Estimated by a model fitted to DFT

At the estimated HSE06 level, the Se–Pd complex (Se_Si–Pd_Si) in silicon-I shows a binding energy E_b for Fermi level at the valence band maximum (energy released on pairing) of 0.65 eV. At the ML-predicted r²SCAN level, Fe_i migration in θ-alumina (No. 12) (neutral) shows a migration barrier of 0.15 eV. According to ML-estimated HSE06, the P–Cu complex (P_N–Cu_Ga) in wurtzite gallium nitride has a binding energy E_b for (Cu_Ga–P_N)⁺⁴ from Cu_Ga⁰ + P_N⁺¹ + 3 h⁺ (energy released on pairing) of 2.59 eV. At the ML-HSE06 level, the Ti–Bi complex (Ti_Si–Bi_C) in 4H-silicon carbide (remark: shallow levels aren't counted) shows a (0/−1) thermodynamic transition level below the conduction band edge of 0.48 eV. At the ML-estimated HSE06 level, the W–Al complex (W_Ga–Al_Ga) in CuAu-I ordered InGaAs2 (an ordered alloy) shows a binding energy E_b for (Al_Ga–W_Ga)⁺² from Al_Ga⁰ + W_Ga⁺² (energy released on pairing) of -0.06 eV. At the ML-estimated HSE06 level, Nb on Zr's site next to Sn on Zr's site in monoclinic ZrO2 (P21/c) shows a binding energy E_b for neutral pair from neutral constituents (energy released on pairing) of 0.04 eV. At the ML-HSE06 level, Ta migration by the interstitial mechanism in ZnSe (F-43m) (zinc-blende, charge +1) shows a migration barrier of 1.25 eV. At the ML-estimated HSE06 level, C on Al's site next to Mo on Al's site in wurtzite AlN (P63mc) shows a binding energy E_b for (C_Al–Mo_Al)⁺⁴ from C_Al⁺¹ + Mo_Al⁺³ (energy released on pairing) of -0.63 eV. According to ML-predicted HSE06, the Ni–In complex (Ni_i–In_Hf) in monoclinic hafnium oxide (No. 14) has a binding energy E_b for (In_Hf–Ni_i)⁻³ from In_Hf⁻¹ + Ni_i⁻² (energy released on pairing) of 0.28 eV. According to ML-estimated HSE06, the H–Te complex (H_i–Te_O) in alpha-quartz germanium dioxide (No. 152) (remark: shallow levels aren't counted) has a (+4/+3) thermodynamic transition level above the valence band edge of 0.15 eV.